Rough figures, taken from calculations and perturbed at random

## zinc-blende carborundum, nearest-neighbor B_C–N_C pair
approximate HSE06 results
Eb (energy cost of separating the pair) for neutral pair from neutral constituents: 1.97 eV